Estimates, from a fitted model

ML-estimated band gap energy [eV]:
RbAsO3: 4.9
La0.42Y0.58H3: 2.3
MnCd2Sn6Te10: 0.38
CLYB: 5.9
Ir0.75Bi0.25I3: 1.3
PbNb2Ge2O11: 3.1
K2Te3Hg2: 1.6
Ga0.9Hg0.1Sb0.92Te0.08: 0.61
NaAl(ZrS3)2: 2.4
Tl0.9In0.56Sn0.44Se2 [#140]: 1.3
CaCu2.9Sr0.1Ti4O12: 1.6
Sm7Sn6NO25: 4.3
K0.0275Cu0.5225Ag0.4GaTe2: 1.2
SmH5SeSO8: 5.0
La0.85YbGd0.15O3: 4.1
Mg0.8Zn0.2O: 6.0
RuSi0.3Ge0.7: 0.20
Sr3Dy4Tl2As2O15: 3.9
Ca8ScMoPO14: 3.7
LiMg2GaTe4: 2.4
Ca5CuSi2O10: 3.3
Na2SiTe3: 1.7
Hg0.93Cd0.07Se: 0.58
Gd0.77Yb0.23H3: 2.1
InSb4Se8: 1.0
MgGeAs2: 1.5
Sr2HfS4: 2.0
MoSe0.91Te1.09: 1.2
Sc2GeO4 [#227]: 3.7
CdGdRbS3: 3.4
Ag0.65Bi0.45H0.1I1.9: 1.7
CrBi2Br2O11: 2.7